{"formula": "RhAgZn4", "sg": "#12", "xc": "ML-r2SCAN meta-GGA", "rigidity modulus [GPa]": 38.7}